Ti0.4V0.6C's room-temperature ML-estimated elastic modulus is 485 GPa.
Students should remember that ZrB has an ML-estimated Young modulus of 325 GPa.
Product: Ti0.05Nb0.95C
ML-estimated Young's modulus: 470 gigapascals
Product: BaY2Al2O7
ML-estimated modulus of elasticity: 177 GPa